Output of a DFT surrogate for real and hypothetical materials

According to ML-r2SCAN, lithium chloride (P6₃/mmc, no. 194) has a low-frequency dielectric constant of 9.6.
At the ML-r2SCAN and r2SCAN+rVV10 level, ordered W₀.₅Mo₀.₅Se₀.₅S₁.₅ (P3m1, no. 156) shows a low-frequency dielectric constant of 11.6.
At the ML-r2SCAN+U, with HSE06's ε∞ level, La2ZrO5 (Amm2) shows a low-frequency dielectric constant of 19.2.
At the ML-r2SCAN level, C1 F3 Na2 O3 Y1 (Pbca, no. 61) shows a low-frequency dielectric constant of 7.0.
According to ML-r2SCAN and HSE06, CuPt2O5 (C2/c) has a low-frequency dielectric constant of 11.1.
At the ML-r2SCAN and r2SCAN+rVV10 level, Mg1 Rb1 Ta1 Te4 (P-6, no. 174) shows a low-frequency dielectric constant of 10.3.
According to ML-r2SCAN+U and HSE06, Co1 Mn1 O12 P4 (C2/c, no. 15) has a low-frequency dielectric constant of 6.18.
According to ML-r2SCAN and r2SCAN+rVV10, selenium tetrafluoride (P2₁2₁2₁, no. 19) has a low-frequency dielectric constant of 6.53.
At the ML-r2SCAN level, Sr3TiO5 (I4/mcm) shows a low-frequency dielectric constant of 19.7.
According to ML-r2SCAN, alpha-calcium diphosphate has a low-frequency dielectric constant of 8.6.
At the ML-r2SCAN level, F1 Ir1 S1 (P-31c, no. 163) shows a low-frequency dielectric constant of 11.7.
According to ML-r2SCAN+U, sodium gallate (R-3m, no. 166) has a low-frequency dielectric constant of 10.2.
According to ML-r2SCAN, F2 Fr1 Na1 (P1, no. 1) has a low-frequency dielectric constant of 8.2.
According to ML-r2SCAN, Na8 Se12 Ta2 W1 (Pna2₁, no. 33) has a low-frequency dielectric constant of 8.1.
At the ML-r2SCAN and r2SCAN+rVV10 level, Ba2 Ge1 Se4 (Pnma, no. 62) shows a low-frequency dielectric constant of 15.5.
According to ML-r2SCAN+U and HSE06, K2 O7 V2 Zn1 (P-42₁m, no. 113) has a low-frequency dielectric constant of 6.9.
At the ML-r2SCAN level, K2RuCl4F2 (C2/m) shows a low-frequency dielectric constant of 6.25.
According to ML-r2SCAN+U and HSE06, Al2 O5 Sn1 (Pnna, no. 52) has a low-frequency dielectric constant of 10.0.
At the ML-r2SCAN and r2SCAN+rVV10 level, Ba6 Ge2 O1 Po1 (P-1, no. 2) shows a low-frequency dielectric constant of 25.2.
According to ML-r2SCAN and HSE06, Al1 Cr3 Mg2 Se8 (R-3m, no. 166) has a low-frequency dielectric constant of 10.6.
According to ML-r2SCAN+U and HSE06, CoReF6 (R-3) has a low-frequency dielectric constant of 4.87.
At the ML-r2SCAN level, Al1 As1 Ga5 Sb5 (Pmm2, no. 25) shows a low-frequency dielectric constant of 14.8.
According to ML-r2SCAN, Zn7Pd(O2)8 (R-3) has a low-frequency dielectric constant of 14.0.
According to ML-r2SCAN, orthorhombic cadmium tin nitride has a low-frequency dielectric constant of 14.0.